Rh4ZnGe2 (P4/mmm, tetragonal) | ML-r2SCAN | stiffness coefficient c33: 322 GPa
Hf2Ti2Ga (P4/mbm, tetragonal) | ML-r2SCAN | resistivity × MFP along the best axis: 13.4 ×10⁻¹⁶ Ω m²
orthorhombic Na3AgO2(110) on a tetragonal CuGaSe2(101) substrate | ML-r2SCAN+rVV10 with HSE06 band edges | CBM of Na3AgO2 relative to CuGaSe2: 0.76 eV
ordered Rb3Ta0.25Nb0.75O4 (Pnma, orthorhombic) | ML-r2SCAN+rVV10 shifted to the HSE06 gap | direct optical absorption onset E_onset at 10 μm⁻¹: 5.84 eV
Sr7Cl2F12 (P-1, triclinic) | ML-r2SCAN shifted to the HSE06 gap | Abbe number V_d: 81
Mo3CoCdN (P213) | ML-r2SCAN | transport spin polarization P_t: 5 %
Sr2MgAs2 (Ibam, orthorhombic), at a temperature of 300 K | ML-r2SCAN+rVV10 | phonon frequency at which cumulative κ_lat reaches 90% of the total: 135 cm-1
MgNiTe2 (Pc, monoclinic) | ML-r2SCAN | spin polarisation at the Fermi level: 4 %
SrBeAs2 (Pnma) | ML-r2SCAN | volume-normalised absorption cross-section of a small spherical particle in water over 400–700 nm: 10.7 μm²/μm³
CsK2TaTe4 (I-42m, tetragonal) | ML-r2SCAN+rVV10 | effective mass of conduction electrons within the a–b plane: 0.85 m0
C12H11Cl2NO2 (P-1) | ML-r2SCAN + SOC | E_g (r2SCAN+SOC): 2.94 eV
Ca2Zn3Ga5Sb2O9 (P3m1, trigonal) | ML-r2SCAN | longitudinal wave speed c_L: 5.44 km s⁻¹
CuTlAs (P4/nmm) | ML-r2SCAN+rVV10 | cohesive energy per atom: 3.16 eV per atom
Hf4ScC2Bi (P-6m2, hexagonal) | ML-r2SCAN | DOS at E_F with SOC: 0.450 per eV per atom
RbZnF3 (Cmc21) | ML-r2SCAN+rVV10 shifted to the HSE06 gap | η_max of an ideal 0.5 μm thick solar cell (direct transitions only): 0.0 %
HoTiIn5Co3Ir2 (P-4m2, tetragonal) | ML-r2SCAN | interband part of Im ε(ω) at a photon energy of 3 eV: 15.1